monolayer SnSe2 on Pb(110) by ML-r2SCAN+rVV10 with HSE06 band edges (remark: this method failed a lab check) => electron Schottky barrier 0.05 eV
hexagonal Be3CaO4 (No. 190), (10-10) face by an ML model of the study of adsorption in HSE06 (starting from r2SCAN's structures) => ΔE_ads(NH3) at the HSE06 level -1.11 eV
tetragonal rubidium periodate (No. 88), H_{i} by ML-HSE06 (remark: further charges may be stable) => transition level ε(+1/0) measured from the VBM 2.93 eV
amorphous Te0.7Si0.17Ge0.09Sb0.04 by ML-r2SCAN+rVV10 (remark: a learned potential made the glass) => formation energy per atom (E_form) 0.04 eV atom⁻¹
amorphous Ga7S53Te40 by ML-r2SCAN with HSE06's shift (remark: a learned potential made the glass; this method failed a lab check) => estimated Eg (Tauc) 0.75 eV
Al(100)–monolayer Bi2Se3 interface by ML-r2SCAN+rVV10 with HSE06 band edges (remark: this method failed a lab check) => electron Schottky barrier -0.80 eV
orthorhombic BaGa4O7 (No. 62), O_{i} by ML-HSE06 (remark: further charges may be stable) => transition level ε(+1/0) measured from the VBM 1.43 eV
PdZn on top of AlGaAs2(001) by ML-r2SCAN with HSE06 band edges (remark: this method failed a lab check) => electron Schottky barrier 0.95 eV
orthorhombic Hf6Ho2In2MgRh3 (No. 47) by ML-r2SCAN (remark: 4f levels left out) => estimated energy band gap 0.00 eV
amorphous Sb88Zr12 oxynitride with 93% N by ML-r2SCAN (remark: a learned potential made the glass) => ε(0) 26.1
tetragonal Al2Co4Te5 (No. 141) by ML-r2SCAN+rVV10 => formation energy from the elements -0.17 eV atom⁻¹
amorphous Si86Y11Ta3 oxide by ML-r2SCAN (remark: a learned potential made the glass) => estimated band gap Eg including band-tail states 4.74 eV
orthorhombic HfNi4Sc3 (No. 47), (011) face by ML-r2SCAN => work function 3.30 eV
cubic tungsten (No. 229), isolated Te solute atom by ML-r2SCAN => solution energy relative to the elemental solute 3.34 eV
tetragonal silica (No. 92), (100) face by ML-r2SCAN+rVV10 => γ_surf 2.06 J m-2
hexagonal WB2(0001)/monoclinic Li3TaO4(001) Schottky contact by ML-r2SCAN+rVV10 with HSE06 band edges (remark: this method failed a lab check) => electron Schottky barrier 1.88 eV
PbSnO3/SrZr0.5Hf0.5O3, strained to LaGaO3 (001) by an ML model of a dielectric-dependent hybrid + spin-orbit coupling (remark: this method failed a lab check) => Ev(PbSnO3) - Ev(SrZr0.5Hf0.5O3) 0.94 eV
PbSnO3/LaScO3, strained to LaScO3 (001) by an ML model of a dielectric-dependent hybrid + spin-orbit coupling (remark: this method failed a lab check) => Ev(PbSnO3) - Ev(LaScO3) 0.57 eV
hexagonal N6Ta3Tb5Y (No. 187) by ML-r2SCAN => formation energy from the elements -1.43 eV atom⁻¹
hexagonal In2Mo3Nb9S26Tm3 (No. 194) by ML-r2SCAN => CBM effective mass 1.97 m0
Li3V (Fm-3m) by ML-r2SCAN => ρ(300 K) 51 μΩ-cm
monoclinic CaF7FeMn (No. 14), (10-2) face, from the bulk band edges by ML-HSE06 => VBM depth below vacuum 7.55 eV
AcVO4 (I41/amd) by ML-r2SCAN => electronic part of the relative permittivity (εel) 3.69
monoclinic Cl2Gd2O7Ta2 (No. 12), 300 K by ML-r2SCAN => lattice thermal conductivity κl in the absence of isotopic disorder 6.0 W/mK
orthorhombic AlBeLuO4 (No. 62) by ML-r2SCAN => effective mass of a hole (m*h) 2.33 m0
rhombohedral In3La6O18RbSr4 (No. 148) by ML-r2SCAN => ε_elec from r2SCAN 3.86
tetragonal Cr3SiV (No. 113), paired Cr-on-Si and Si-on-Cr antisites, charge: 0 by ML-r2SCAN => energy required to interchange two atoms on nearby lattice sites 1.68 eV
La4Zr3O12 (P1), Nb on Zr's site by ML-r2SCAN with HSE06 band edges (remark: further charges may be stable) => transition level ε(0/-1) measured from the VBM 4.55 eV
trigonal As2Li3Y (No. 164), (10-11) face, from the bulk band edges by ML-r2SCAN => VBM depth below vacuum 3.21 eV
tetragonal Ge2IrNi9 (No. 123) by ML-r2SCAN => Drude plasma frequency 3.12 eV
amorphous yttrium boron oxide (B/(Y+B) = 0.13) by ML-r2SCAN+rVV10 (remark: a learned potential made the glass) => formation energy per atom (E_form) -3.69 eV atom⁻¹
Rb2CeAcTe4 (P2/m), (011) surface by ML-r2SCAN => VBM depth below vacuum 3.57 eV